osmium in platinum at 800 K; ML-r2SCAN meta-GGA; free energy change per solute atom on segregation from the bulk to grain boundaries 0.02 eV
O in Au at 500 K; ML-r2SCAN meta-GGA; free energy change per solute atom on segregation from the bulk to grain boundaries -0.39 eV
nitrogen in gold at 400 K; ML-r2SCAN meta-GGA; free energy change per solute atom on segregation from the bulk to grain boundaries -0.37 eV
Hf in Ti at 400 K; ML-r2SCAN meta-GGA; free energy change per solute atom on segregation from the bulk to grain boundaries -0.15 eV
oxygen in silver at 700 K; ML-r2SCAN meta-GGA; free energy change per solute atom on segregation from the bulk to grain boundaries -0.34 eV
indium in cobalt at 600 K; ML-r2SCAN meta-GGA; free energy change per solute atom on segregation from the bulk to grain boundaries -0.68 eV
arsenic in platinum at 500 K; ML-r2SCAN meta-GGA; free energy change per solute atom on segregation from the bulk to grain boundaries -0.74 eV
hydrogen in platinum at 550 K; ML-r2SCAN meta-GGA; free energy change per solute atom on segregation from the bulk to grain boundaries -0.14 eV
sodium in molybdenum at 600 K; ML-r2SCAN meta-GGA; free energy change per solute atom on segregation from the bulk to grain boundaries -1.15 eV
lanthanum in aluminum at 650 K; ML-r2SCAN meta-GGA; free energy change per solute atom on segregation from the bulk to grain boundaries -1.80 eV
Br in Ag at 600 K; ML-r2SCAN meta-GGA; free energy change per solute atom on segregation from the bulk to grain boundaries -0.53 eV
barium in tantalum at 400 K; ML-r2SCAN meta-GGA; free energy change per solute atom on segregation from the bulk to grain boundaries -1.71 eV
arsenic in aluminum at 550 K; ML-r2SCAN meta-GGA; free energy change per solute atom on segregation from the bulk to grain boundaries -0.49 eV
La in Ti at 550 K; ML-r2SCAN meta-GGA; free energy change per solute atom on segregation from the bulk to grain boundaries -0.44 eV
fluorine in titanium at 750 K; ML-r2SCAN meta-GGA; free energy change per solute atom on segregation from the bulk to grain boundaries -0.16 eV
Ni in Ir at 550 K; ML-r2SCAN meta-GGA; free energy change per solute atom on segregation from the bulk to grain boundaries -0.22 eV
Y in Cu at 450 K; ML-r2SCAN meta-GGA; free energy change per solute atom on segregation from the bulk to grain boundaries -1.47 eV
Ca in Ti at 600 K; ML-r2SCAN meta-GGA; free energy change per solute atom on segregation from the bulk to grain boundaries -0.32 eV
Tl in Cu at 900 K; ML-r2SCAN meta-GGA; free energy change per solute atom on segregation from the bulk to grain boundaries -0.72 eV
N in Mo at 800 K; ML-r2SCAN meta-GGA; free energy change per solute atom on segregation from the bulk to grain boundaries -2.10 eV
zirconium in platinum at 400 K; ML-r2SCAN meta-GGA; free energy change per solute atom on segregation from the bulk to grain boundaries -0.26 eV
zirconium in ruthenium at 500 K; ML-r2SCAN meta-GGA; free energy change per solute atom on segregation from the bulk to grain boundaries -0.66 eV
tungsten in aluminum at 450 K; ML-r2SCAN meta-GGA; free energy change per solute atom on segregation from the bulk to grain boundaries -0.36 eV
calcium in tantalum at 700 K; ML-r2SCAN meta-GGA; free energy change per solute atom on segregation from the bulk to grain boundaries -1.17 eV
zirconium in silver at 450 K; ML-r2SCAN meta-GGA; free energy change per solute atom on segregation from the bulk to grain boundaries -0.17 eV
chromium in silver at 400 K; ML-r2SCAN meta-GGA; free energy change per solute atom on segregation from the bulk to grain boundaries -0.04 eV
Br in Cu at 650 K; ML-r2SCAN meta-GGA; free energy change per solute atom on segregation from the bulk to grain boundaries -1.13 eV
nickel in tantalum at 550 K; ML-r2SCAN meta-GGA; free energy change per solute atom on segregation from the bulk to grain boundaries -1.31 eV
Sn impurity in HCP Co at T = 750 K; ML-r2SCAN meta-GGA; free energy change per solute atom on segregation from the bulk to grain boundaries -0.56 eV
sodium in iridium at 400 K; ML-r2SCAN meta-GGA; free energy change per solute atom on segregation from the bulk to grain boundaries -1.01 eV
sulfur in copper at 600 K; ML-r2SCAN meta-GGA; free energy change per solute atom on segregation from the bulk to grain boundaries -0.98 eV
Se in Pd at 650 K; ML-r2SCAN meta-GGA; free energy change per solute atom on segregation from the bulk to grain boundaries -0.72 eV